Crystal & Theory & Remark & Static dielectric constant ε0 \\
\hline
amorphous 40MgO·32ZnO·28SnO2 & ML-r2SCAN meta-GGA & a learned potential made the glass & 13 \\
amorphous 48Al2O3·37.4ZrO2·14.6La2O3 & ML-r2SCAN meta-GGA & a learned potential made the glass & 15 \\
a-Si34Sb9Se48S9 & ML-r2SCAN meta-GGA & a learned potential made the glass & 8 \\
amorphous Ag78Mg12In10 oxide & ML-r2SCAN meta-GGA & a learned potential made the glass & 16 \\
a-Al0.68Zr0.21Ba0.11O1.266N0.189 & ML-r2SCAN meta-GGA & a learned potential made the glass & 12 \\
amorphous 22.7Ta2O5·40.5TiO2·36.8WO3 & ML-r2SCAN meta-GGA & a learned potential made the glass & 18 \\
amorphous 64.9SiO2·23B2O3·12.2Ga2O3 & ML-r2SCAN meta-GGA & a learned potential made the glass & 4.5 \\
amorphous 77.3SnO2·16Ga2O3·6.7In2O3 & ML-r2SCAN meta-GGA & a learned potential made the glass & 14 \\